Estimated by a model fitted to DFT

crystal & space group & system & theory & result \\
\hline
theta-Al2O3 & - & P_Al substitution next to substitutional Y on the Al sublattice & ML-predicted HSE06 & energy gain upon P_Al(-2) + Y_Al(0) → P_Al–Y_Al(-2) 0.67 eV \\
diamond cubic Si & - & F-on-Si substitution directly beside the Co_i defect & estimated HSE06 & binding energy (positive if they attract) (F_Si(0) + Co_i(+1) → F_Si–Co_i(+1)) 1.16 eV \\
4H-silicon carbide & - & Pt at the C position next to a vanadium interstitial & ML-DFT-HSE06 & pair binding energy (Fermi level at the valence band maximum, positive if bound) -0.91 eV \\
cubic ZnSe & - & empty Zn lattice site immediately neighbouring a single Zr atom replacing Zn & estimated HSE06 & charge-conserving binding energy for Zr_Zn(+2) + v_Zn(-2) → Zr_Zn–v_Zn(0) 1.62 eV \\
HfZrO4 & Pc & Si atom occupying a Hf site beside a P_Hf substitution, an ordered alloy & ML-predicted HSE06 & pair binding energy for a Fermi level at the conduction band's bottom -0.54 eV \\
Si2N2O & Cmc21 & Ca on Si's site next to Ga on N's site & estimated HSE06 & binding energy (positive if they attract) (Ca_Si(+1) + Ga_N(+1) → Ca_Si–Ga_N(+2)) 4.49 eV \\
wurtzite BeO & P63mc & first-neighbour pair formed by Lu on the Be sublattice and substitutional Cl on the O site & estimated HSE06 & energy gain upon Cl_O(+1) + Lu_Be(-1) → Cl_O–Lu_Be(0) 2.49 eV \\
α-quartz SiO2 & - & nearest-neighbour configuration of a single Ba atom replacing Si and Zr on the Si sublattice & ML-HSE06 & binding energy (positive if they attract) (between neutral defects) 1.15 eV \\
InGaZnO4 & P2/m & Na on the In site next to a S atom occupying an O site, an ordered alloy & ML-predicted HSE06 & binding energy with the Fermi level at mid-gap 1.28 eV \\
HfSiO4 & I41/amd & Ge on Hf's site next to Si on Hf's site & ML-predicted HSE06 & binding energy with the Fermi level at mid-gap 0.29 eV \\
2H-MoS2 & P63/mmc & C on S's site next to Si on Mo's site & ML-estimated HSE06 & binding energy, neutral complex from neutral partners 0.81 eV \\
litharge-type SnO & - & 1NN complex of one Na atom in an interstitial position with Mg on the Sn sublattice & surrogate HSE06 & E_B (neutral) 0.38 eV \\
rutile TiO2 & - & B_Ti-V_Ti pair & ML-estimated HSE06 & binding energy (positive if they attract) (Fermi level at the host's own trapped hole's level) 0.53 eV \\
MgO & Fm-3m & Li_i defect directly beside an extra Ni atom between lattice sites & ML-estimated HSE06 & binding energy when E_F lies at the valence band's top -1.17 eV \\
h-BN & - & C substituting for N with Cl at an interstitial site as its nearest neighbour & surrogate HSE06 & binding energy of the +1 complex 1.26 eV \\
monoclinic HfO2 & P21/c & iron interstitial beside a lanthanum atom occupying a hafnium site & ML-estimated HSE06 & fixed-charge binding energy (q = -2) 0.19 eV \\
In0.5Ga0.5As, with In and Ga in alternate (001) planes (the real alloy is mostly random) & - & C_In-O_As complex & ML-HSE06 & defect-pair binding energy for C_In(+1) + O_As(+1) → C_In–O_As(+2) 0.4 eV \\
wurtzite GaN & - & nearest-neighbour pair of interstitial Cu and Ag at a site normally held by Ga & ML-predicted HSE06 & binding energy of the 0 complex 1.73 eV \\
cubic In2O3 & - & N on O's site next to Na on In's site & ML-estimated HSE06 & binding energy of the complex formed via N_O(+4) + Na_In(-2) → N_O–Na_In(+2) 3.68 eV \\
CaF2 & Fm-3m & Sn at a site normally held by Ca as a nearest neighbour of Cu at an interstitial site & estimated HSE06 & binding energy (positive if they attract) (Sn_Ca(-1) + Cu_i(-1) → Sn_Ca–Cu_i(-2)) 1.06 eV \\
beta-Ga2O3 & C2/m & complex of the Hf_Ga substitutional defect and the Fe_Ga substitutional defect at nearest-neighbour separation & surrogate HSE06 & binding energy (positive if they attract) (between neutral defects) 1 eV \\
cuprite Cu2O & - & Ge atom occupying a Cu site next to N at an O site & ML-predicted HSE06 & pair binding energy (Ge_Cu(+1) + N_O(-1) → Ge_Cu–N_O(0)) 1.12 eV \\
zinc-blende InP & - & Sr occupying one In site and one Ta atom in place of a host In atom side by side & estimated HSE06 & defect-pair binding energy for Sr_In(-1) + Ta_In(+1) → Sr_In–Ta_In(0) 0.43 eV \\
zinc-blende GaP & F-43m & Br_P-Sr_Ga complex & ML-HSE06 & binding energy for E_F pinned at the valence band's top 0.95 eV \\